Approximate values from a learned model for possibly hypothetical materials (not first-principles results)

## cubic CdSe(110) on top of tetragonal ZrO2(100)
ML-r2SCAN+rVV10 with HSE06 band edges results
VBO (CdSe − ZrO2): 2.21 eV

## interface of BaSnO3 with KTaO3 grown on AgNbO3(001)
an ML model of a dielectric-dependent hybrid + SOC results
remark: this method failed a lab check
CBO (KTaO3 − BaSnO3): 0.33 eV

## wolframite-structured ZnWO4(010) with a Ru(0001) overlayer
ML-r2SCAN+rVV10 results
remark: this method failed a lab check
work of interfacial separation per unit area: 1.35 J/m^2

## Cd5Se4S in I-4m2, S on Cd's site, in the growth that favours it most
ML-r2SCAN+rVV10 with HSE06 band edges results
remark: further charges may be stable
defect formation energy E^f for a mid-gap Fermi level: 2.06 eV

## Tm2AgMg in P4/mmm, No. 123, V_Mg^0 defect, Mg-rich chemical potentials
ML-r2SCAN results
defect formation enthalpy ΔHf: 1.51 eV

## ScMnPdPt in F-43m
ML-r2SCAN, quasi-harmonic to first order results
direction-averaged linear expansion coefficient αL(300 K) computed with the r2SCAN functional: 12.7 10⁻⁶/K

## Rb2GeF6 in Immm
ML-r2SCAN results
static relative permittivity: 5.00

## fluorite-structured BaF2(110) with an Os(0001) overlayer
ML-r2SCAN+rVV10 results
remark: this method failed a lab check
work of interfacial separation per unit area: 0.46 J/m^2

## rutile-structured ZnF2(110) with an Ir(001) overlayer
ML-r2SCAN+rVV10 with HSE06 band edges results
electron injection barrier: 2.16 eV

## AlC4 in Immm, No. 71
ML-r2SCAN+rVV10, quasi-harmonic to first order results
direction-averaged linear expansion coefficient αL(300 K) computed with the r2SCAN functional: 8.9 10⁻⁶/K

## SrGaTaO5 in C2/c, No. 15, Ti_Ta defect, growth conditions most conducive to defect formation
ML-r2SCAN with HSE06 band edges results
remark: further charges may be stable
defect formation energy E^f for a mid-gap Fermi level: 0.43 eV

## Ca3WO6 in R-3, Se on O's site
ML-r2SCAN with HSE06 band edges results
remark: further charges may be stable
(+/0) CTL above the VBM: 1.84 eV

## CaZn2As2(10-11) on top of Mg2Sn(110)
ML-r2SCAN+rVV10 with HSE06 band edges results
VBO (CaZn2As2 − Mg2Sn): -0.40 eV

## BaO-terminated cubic perovskite-structured BaSnO3(001) with a Pb(111) overlayer
ML-r2SCAN+rVV10 results
remark: this method failed a lab check
work of interfacial separation per unit area: 0.49 J/m^2

## body-centered cubic Ti, single germanium impurity atom
ML-r2SCAN results
impurity solution energy relative to its pure element: -1.48 eV

## Ca3RuN3 in P6/mmm, No. 191
ML-r2SCAN results
K0: 89 GPa